Estimated by a model fitted to DFT

| Crystal | Theory | Interfacial work of separation [J m⁻²] |
|---|---|---|
| Sr2SnS4(100) grown on rhombohedral LaAlO3(10-14) | ML-predicted r²SCAN+rVV10 | 0.79 |
| P4/mbm Nb3Si2(111) on I4/mmm TiAl3(001) | ML-predicted r²SCAN+rVV10 | 3.41 |
| P63/mcm Ti5Si3(10-11) on Pm-3m YbIn(110) | ML-predicted r²SCAN+rVV10 | 2.34 |
| PtCoO2(0001) grown on Pd4Se(110) | ML-predicted r²SCAN+rVV10 | 4.56 |